Compound	Symmetry	Method	Remark	Predicted bandgap energy [eV]
CuZn$_{2}$AlLa$_{2}$Se$_{8}$	R3, No. 146	ML-HSE06	-	0.63
SmHfF$_{7}$	P2$_{1}$, No. 4	ML-GW (G₀W₀@r2SCAN)	4f levels left out	11.24
C8H4In2S6	P21/c	ML-HSE06	-	3.10
CuPS2	I-42d	ML-QSGW	-	2.54